Surrogate-model predictions

[ML-estimated HSE06] wurtzite AlN, Ga substituting for Al and the N-on-Al substitution side by side: equilibrium binding energy at the conduction band's bottom = 0.21 eV